Estimated by a model fitted to DFT

film of VB2(10-11) on K2O(111) by ML-estimated r2SCAN+rVV10 (remark: this method failed a lab check: work of separation) => W_sep 0.7 J/m²
film of PbTe(100) on hexagonal CdS(10-10) by ML-estimated r2SCAN+rVV10 => W_sep 0.5 J/m²
film of Rh2P(110) on Nb4O5(100) by ML-estimated r2SCAN+rVV10 => W_sep 3.4 J/m²
film of V2C(111) on PdHg(110) by ML-estimated r2SCAN+rVV10 => W_sep 2.9 J/m²
Cmcm Zr3AlN(001) on R-3 YI3(0001) by ML-estimated r2SCAN+rVV10 (remark: this method failed a lab check: work of separation) => W_sep 0.4 J/m²
film of Cu3Al(001) on YPt3(100) by ML-estimated r2SCAN+rVV10 => W_sep 3.9 J/m²
P6/mmm YSi2(10-10) on P63/mmc Ti(0001) by ML-estimated r2SCAN+rVV10 => W_sep 3.8 J/m²
film of SrHg(110) on TlCl(100) by ML-estimated r2SCAN+rVV10 (remark: this method failed a lab check: work of separation) => W_sep 0.9 J/m²
film of LaZn(111) on OsAl2(110) by ML-estimated r2SCAN+rVV10 (remark: this method failed a lab check: work of separation) => W_sep 2.7 J/m²
film of BeS(100) on IrF3(10-14) by ML-estimated r2SCAN+rVV10 => W_sep 2.9 J/m²
film of AlB2(0001) on ZrTe2(0001) by ML-estimated r2SCAN+rVV10 => W_sep 0.4 J/m²
film of TiW(100) [bcc (100)] on Cu(100) by ML-estimated r2SCAN+rVV10 => W_sep 3.5 J/m²
film of NbPd3(001) on NdSe(100) by ML-estimated r2SCAN+rVV10 => W_sep 2.3 J/m²
film of Ag2SiO3(011) on PtO2(110) by ML-estimated r2SCAN+rVV10 => W_sep 1.2 J/m²
film of CsCl(110) on MgAl2O4(110) by ML-estimated r2SCAN+rVV10 => W_sep 0.6 J/m²
Fd-3m ZrMo2(111) on Fd-3m Ge(111) by ML-estimated r2SCAN+rVV10 (remark: this method failed a lab check: work of separation) => W_sep 3.1 J/m²
film of YGa2(11-20) on Nb(110) by ML-estimated r2SCAN+rVV10 => W_sep 3.1 J/m²
film of WB2(10-12) on TaAs(103) by ML-estimated r2SCAN+rVV10 => W_sep 2.4 J/m²
film of Ti2InN(0001) on Zr2Si(211) by ML-estimated r2SCAN+rVV10 => W_sep 4 J/m²
film of Ru7B3(10-10) on SiTe2(10-10) by ML-estimated r2SCAN+rVV10 => W_sep 2.7 J/m²
film of ThGe(100) on YbHg(111) by ML-estimated r2SCAN+rVV10 => W_sep 1.8 J/m²
V(110) coating on AlPO4(10−12) (berlinite structure) by ML-estimated r2SCAN+rVV10 (remark: this method failed a lab check: a work of adhesion's change between two substrates) => W_sep 1.9 J/m²
Fm-3m ZrB12(111) on Pnma MoO3(100) by ML-estimated r2SCAN+rVV10 (remark: this method failed a lab check: work of separation) => W_sep 1.7 J/m²
film of Zr3AlN(021) on hexagonal NbN(10-11) by ML-estimated r2SCAN+rVV10 => W_sep 3.7 J/m²
film of Ba3V2O8(0001) on AlF3(01-12) by ML-estimated r2SCAN+rVV10 => W_sep 0.3 J/m²
film of ScAlN2(110) [wurtzite (10-10)] on NaInSe2(10-14) by ML-estimated r2SCAN+rVV10 => W_sep 0.8 J/m²
Al(111) coating on N-terminated TaN(10−12) (tungsten carbide structure) by ML-estimated r2SCAN+rVV10 (remark: this method has passed no lab check, and failed one on pairs that react) => W_sep 2.5 J/m²
film of PtSn2(111) on Ag2ZnSnS4(001) by ML-estimated r2SCAN+rVV10 (remark: this method failed a lab check: work of separation) => W_sep 0.9 J/m²
film of Ag2SO4(111) on Ba2ZrS4(001) by ML-estimated r2SCAN+rVV10 => W_sep 1.1 J/m²
film of VRh3(100) on SrTiO3(110) by ML-estimated r2SCAN+rVV10 (remark: this method failed a lab check: work of separation) => W_sep 2.1 J/m²
I-42d MgSiAs2(001) on F-43m CdSe(110) by ML-estimated r2SCAN+rVV10 => W_sep 0.9 J/m²
P6/mmm SrPd5(11-21) on P2/c InTaO4(010) by ML-estimated r2SCAN+rVV10 (remark: this method failed a lab check: work of separation) => W_sep 1.5 J/m²